Rough figures, taken from calculations and perturbed at random.

The transition level below conduction band (+1/0) that approximate hybrid DFT (HSE06) assigns to a H interstitial in cubic diamond (C) is about 3.72 eV.
Based on approximate DFT (r2SCAN), the energy relative to the main interface site (in place of As, in the interior of In0.5Ga0.5As) for the In0.5Al0.5As/In0.5Ga0.5As(001) heterojunction with an interfacial Se_As defect (1.44×10¹⁴ per cm²) is estimated at about -0.08 eV.
The entry for tellurium occupying germanium or silicon sites at the interface of silicon grown on (001)-oriented Si0.75Ge0.25 (0.83×10¹⁴ per cm²) (remark: the alloy is an ordered stand-in) records the approximate DFT (r2SCAN) segregation energy (from the interior of Si0.75Ge0.25) as about -0.07 eV.
For Si on the Zn site neighboring Na on the Zn site in wurtzite ZnO (P6_3mc), we find the approximate DFT (r2SCAN) lowest energy found relative to the nearest pair (charge +1, 4.56 Å apart) to be about 0.10 eV.
For the interface between In(101) and fluorite-type PbF2(111) (remark: this method failed a lab check: a work of adhesion's change between two substrates), the work of separation at the approximate r2SCAN+rVV10 level of theory is about 0.06 J/m².
When a Mo0.5W0.5S2/HfSeS van der Waals heterostructure (remark: this method failed a lab check: barrier for holes) is treated with approximate r2SCAN+rVV10 with HSE06 band edges, the hole barrier from the lower sheet into the upper is about -0.41 eV.
The approximate hybrid DFT (HSE06) binding energy (positive if they attract) (Fermi level at the conduction band's bottom) for an O interstitial neighboring a Si vacancy in zinc-blende Si0.5Ge0.5 (an ordered alloy) (remark: v_Si–O_i(-2) can rearrange into a lower defect) is about 1.31 eV.
[approximate DFT (r2SCAN)] The upper bound on the migration barrier (within the (1 -1 0) plane) for Ge-vacancy-assisted migration of Ge-site Hf in GeO2 (P4_2/mnm, rutile, q = -4) is about 3.36 eV.
If you need the top of the highest hop in which the guest moves for Ga-vacancy-assisted migration of Ga-site Sn in Ga2O3 (C2/m, β-phase, q = -2) (remark: r2SCAN's barrier changed by -0.33 eV from the smaller supercell to the larger, so it may not be converged in the cell's size), approximate hybrid DFT (HSE06) gives about 2.83 eV.
For a system consisting of interstitial Cu at the Si/Si0.75Ge0.25(001) interface (1.66×10¹⁴ per cm²) (remark: the alloy is an ordered stand-in), the approximate DFT (r2SCAN) energy relative to the main interface site (as an interstitial, in the interior of Si0.75Ge0.25) is about 0.09 eV.
The segregation energy (from the interior of In0.25Ga0.75N) that approximate DFT (r2SCAN) assigns to a substitutional Be impurity (Ga or In site) at the In0.25Ga0.75N/GaN(0001) interface (0.95×10¹⁴ per cm²) is 0.14 eV.
The approximate hybrid DFT (HSE06) result for the binding energy (positive if they attract) (Fermi level at mid-gap) of Sb on the Ge site neighboring F on the O site in rutile GeO2 is about -0.85 eV.
Based on approximate r2SCAN+rVV10 with HSE06 band edges, the electron barrier from the lower sheet into the upper for a ZrSSe/MoTe2 van der Waals heterostructure (remark: unreliable, as it has next to no gap) is estimated at -0.82 eV.
For a substitutional In impurity (Al or Ga site) at the Al0.5Ga0.5As/GaAs(001) interface (1.56×10¹⁴ per cm²), the energy relative to the main interface site (in place of Al, in the first atomic layer of Al0.5Ga0.5As) expected from approximate DFT (r2SCAN) is about 0.0 eV.
For the top of the highest hop in which the guest moves of Pt-vacancy-assisted migration of Pt-site Al in Pt (Fm-3m, fcc), approximate DFT (r2SCAN) yields 0.49 eV.
As for nitrogen occupying germanium or silicon sites at the interface of silicon grown on (001)-oriented Si0.75Ge0.25 (1.66×10¹⁴ per cm²) (remark: another sort of site lies lower; the alloy is an ordered stand-in; a nearly equal site gives another shift), the shift of the band offsets (Si less Si0.75Ge0.25) with approximate DFT (r2SCAN) comes out at about -0.1 eV.
If you need the transition level above valence band (-1/-2) for a Ga vacancy neighboring S on the N site in wurtzite GaN (remark: S_N–v_Ga can rearrange into a lower defect), approximate hybrid DFT (HSE06) gives about 2.26 eV.
Turning to a H interstitial neighboring a W vacancy in 2H-WS2 (P6_3/mmc), the approximate hybrid DFT (HSE06) transition level above valence band (0/-1) amounts to -0.21 eV.
